Estimated by a model fitted to DFT

cubic diamond (carbon), $\mathrm{Mg_{C}}$–$\mathrm{Se_{C}}$ center | ML-HSE | pair binding energy for ($\mathrm{Mg_{C}}$-$\mathrm{Se_{C}}$)$^{2+}$ from $\mathrm{Mg_{C}}^{0}$ + $\mathrm{Se_{C}}^{2+}$ (> 0 is attractive): 3.09 eV
monoclinic hafnia (space group P2$_{1}$/c), $\mathrm{Zr_{Hf}}$–$\mathrm{H_{i}}$ center | ML-HSE | pair binding energy for n-type limit, E$_{F}$ = E$_{c}$ (> 0 is attractive): 0 eV
3C-SiC (space group F-43m), Ga on Si's site next to interstitial vanadium (V, which isn't a vacancy) | ML-estimated HSE | pair binding energy for neutral pair from neutral constituents (> 0 is attractive): 2.59 eV
cubic boron arsenide, $\mathrm{Ga_{B}}$–$\mathrm{Cl_{i}}$ center | ML-estimated HSE | pair binding energy for ($\mathrm{Ga_{B}}$-$\mathrm{Cl_{i}}$)$^{0}$ from $\mathrm{Ga_{B}}^{0}$ + $\mathrm{Cl_{i}}^{0}$ (> 0 is attractive): 0.27 eV
molybdenite (molybdenum disulphide) (space group P6$_{3}$/mmc), $\mathrm{Ti_{Mo}}$–$\mathrm{Mn_{i}}$ center | surrogate HSE | pair binding energy for ($\mathrm{Ti_{Mo}}$-$\mathrm{Mn_{i}}$)$^{0}$ from $\mathrm{Ti_{Mo}}^{2-}$ + $\mathrm{Mn_{i}}^{2+}$ (> 0 is attractive): 2.06 eV
corundum (aluminum oxide), $\mathrm{Te_{O}}$–$\mathrm{O_{i}}$ center | estimated HSE | pair binding energy for ($\mathrm{Te_{O}}$-$\mathrm{O_{i}}$)$^{1+}$ from $\mathrm{Te_{O}}^{1+}$ + $\mathrm{O_{i}}^{0}$ (> 0 is attractive): 1.48 eV
hexagonal gallium nitride, $\mathrm{Cd_{Ga}}$–$\mathrm{Cl_{N}}$ center | ML-HSE | pair binding energy for neutral pair from neutral constituents (> 0 is attractive): 3.79 eV
hexagonal La2O3 (space group P-3m1), P on La's site next to Y on La's site | surrogate HSE | pair binding energy for ($\mathrm{P_{La}}$-$\mathrm{Y_{La}}$)$^{2-}$ from $\mathrm{P_{La}}^{2-}$ + $\mathrm{Y_{La}}^{0}$ (> 0 is attractive): 0.23 eV
β-gallium(III) oxide, $\mathrm{Fe_{Ga}}$–$\mathrm{Fe_{Ga}}$ center | estimated HSE | pair binding energy for neutral pair from neutral constituents (> 0 is attractive): 0.1 eV
monoclinic zirconium dioxide (space group P2$_{1}$/c), $\mathrm{Ba_{Zr}}$–$\mathrm{La_{Zr}}$ center | ML-HSE | pair binding energy for ($\mathrm{Ba_{Zr}}$-$\mathrm{La_{Zr}}$)$^{3-}$ from $\mathrm{Ba_{Zr}}^{2-}$ + $\mathrm{La_{Zr}}^{1-}$ (> 0 is attractive): -0.09 eV
tetragonal SrTiO3 (space group I4/mcm), As on Sr's site next to interstitial H | ML-HSE | pair binding energy for neutral pair from neutral constituents (> 0 is attractive): 1.42 eV
InGaZnO$_{4}$ (IGZO) (space group P2/m), $\mathrm{B_{In}}$–$\mathrm{Hf_{In}}$ center, ordered arrangement of the alloy atoms | ML-predicted HSE | pair binding energy for ($\mathrm{B_{In}}$-$\mathrm{Hf_{In}}$)$^{2+}$ from $\mathrm{B_{In}}^{1+}$ + $\mathrm{Hf_{In}}^{1+}$ (> 0 is attractive): 0.01 eV